Values estimated by a neural network for materials that may not exist (not simulated directly)

According to ML-DFT (r2SCAN), the (0 0 1) face of Co4Cu2In5 [I4/mmm, No. 139] has a workfunction of 4.19 eV.
At the ML-r²SCAN+rVV10 level, the (1 0 -1) face of La4GeP2S [P2/m, No. 10] shows a workfunction of 3.50 eV.